Learned estimates of DFT results for possibly hypothetical materials:

ML-r2SCAN+rVV10 run on Ccce AuSn4(010) on R-3m CdCl2(0001) (remark: this method failed a lab check) finished: work of separation = 0.22 J/m²
ML-r2SCAN+rVV10 run on B4C (010) on top of Ge (110), lattice match 3 (remark: this method failed a lab check) finished: work of separation = 3.01 J/m²
ML-r2SCAN meta-GGA run on YAgIn2 [I4/mmm], (116) surface finished: surface energy = 0.96 J/m2
ML-r2SCAN meta-GGA run on ZnTa7O9 [P4/mmm], neutral O vacancy, O-rich finished: formation energy = 5.09 eV